PrRh3(BO3)4 (space group C2/c), T/K = 300
functional: ML-r²SCAN
heat capacity weighted anharmonic linewidth percent of frequency: 1.12

Sc2NiCu3 (space group R-3m)
functional: ML-r²SCAN
states at Fermi level: 0.68 per eV per atom

Sr2Pd (space group P42/mnm)
functional: ML-r²SCAN
volume: 37.4 Å³/atom

amorphous Si4Se96
functional: ML-r2SCAN+rVV10
remark: a learned potential made the glass
mean coordination: 2.1

HoCo2Ga2 (space group I4/mmm)
functional: ML-r²SCAN
interband ε2 (1.25 eV): 27.4

Y2Rh12Si7 (space group P-6)
functional: ML-r²SCAN
plasmonic quality −ε1/ε2 at 633 nm: 0.07

wurtzite boron antimonide
functional: ML-r²SCAN
largest harvesting figure: 0.43 GPa

sodium metathioantimonite (space group C2/c)
functional: ML-r²SCAN
distance to the next conduction band: 0.18 eV

Y4InSi3NiAu6 (space group Pmm2)
functional: ML-r²SCAN
wavelength (dip in reflectance): 540 nm

Sr3AlSb2O9 (space group P-3m1)
functional: ML-r²SCAN
resistivity times mean free path along worst axis: 127 ×10⁻¹⁶ Ω m²

Bi3La5O12 (space group Ia-3d), T/K = 300
functional: ML-r²SCAN
frequency below which heat is carried (50%): 31.2 cm-1

Ba6SiGeO10 (space group P-1)
functional: ML-r²SCAN
reflectance below the gap: 0.094

Sr3Sc4Mo2O12 (space group P4/n)
functional: ML-HSE06
refractive index: 2.15

Y3IrPt2Zn2Sn (space group Amm2)
functional: ML-r²SCAN
Debye temperature: 228 K

GeCrS3 (space group Pnma)
functional: ML-r²SCAN
vibrational free energy (600 K): -107 meV/atom

CsTlWCl6 (space group P312)
functional: ML-r2SCAN+U+rVV10 shifted to the HSE06 gap
Abbe number: 12.4